Surrogate-model predictions

## A-type lanthana, Sn(La)-Cr(i) pair
ML-HSE06 results
remark: shallow levels aren't counted
(-4/-3) transition level above the valence band: 5.29 eV

## germanium-I, Si(Ge)-Te(Ge) pair
surrogate HSE06 results
E_bind (positive means attraction) for (Si(Ge)-Te(Ge))^•• from Si(Ge)^× + Te(Ge)^••: -0.08 eV

## ordered Hf0.5Zr0.5O2 in Pc, Be(Hf)-Na(Zr) pair, an ordered alloy
estimated HSE06 results
E_bind (positive means attraction) for (Be(Hf)-Na(Zr))′′′ from Be(Hf)′′ + Na(Zr)′: 0.92 eV

## HfO2 in Pca21, interstitial Cr next to interstitial N
ML-HSE06 results
remark: shallow levels aren't counted
(+1/+2) double donor level above the valence band: 2.31 eV

## bixbyite yttria, Ti(i) diffusion, q = +3
surrogate r2SCAN results
migration barrier: 1.93 eV

## wurtzite aluminum nitride, Re(Al)-Zn(Al) pair
ML-HSE06 results
remark: shallow levels aren't counted
(-1/0) acceptor level above the valence band: 3.85 eV

## wurtzite gallium(III) nitride in P63mc, Hf(Ga)-H(i) pair
ML-estimated HSE06 results
E_bind (positive means attraction) for Fermi level in the middle of the gap: -0.27 eV

## m-zirconium dioxide, Nb(Zr)-Sb(Zr) pair
estimated HSE06 results
E_bind (positive means attraction) for (Nb(Zr)-Sb(Zr))^× from Nb(Zr)^• + Sb(Zr)′: 0.31 eV

## wurtzite zinc(II) oxide, Ar(i) diffusion, q = 0
ML-HSE06 results
migration barrier: 0.74 eV

## 4H-silicon carbide in P63mc, Mg(C)-F(i) pair
ML-estimated HSE06 results
E_bind (positive means attraction) for neutral defects: 3.18 eV

## α-Al2O3 in R-3c, Cl on O's site next to Ge on Al's site
ML-HSE06 results
E_bind (positive means attraction) for (Cl(O)-Ge(Al))^•• from Cl(O)^• + Ge(Al)^•: -0.36 eV

## molybdenite (molybdenum disulphide) in P63/mmc, Al(Mo)-Si(Mo) pair
ML-estimated HSE06 results
remark: shallow levels aren't counted
(-3/-2) triple acceptor level above the valence band: 0.88 eV